Estimated by a model fitted to DFT

Si-terminated Ti3SiC2(0001)–La(111) interface | ML-r2SCAN+rVV10 (remark: this method has passed no lab check, and failed one on pairs that react) | work of separation 3.3 J/m²